Approximate values from a learned model for known or invented materials (not calculations)

Within ML-r2SCAN with hybrid band edges, amorphous GaYO3 on a 4H-SiC substrate (remark: a learned potential made the glass; this method failed a lab check) is found to have an electron barrier of -0.25 eV. amorphous Sm0.9Al0.1O1.09N0.27 on a Ge substrate was studied in ML-r2SCAN with hybrid band edges (remark: a learned potential made the glass; this method failed a lab check; 4f levels left out), where its electron barrier equals 1.92 eV.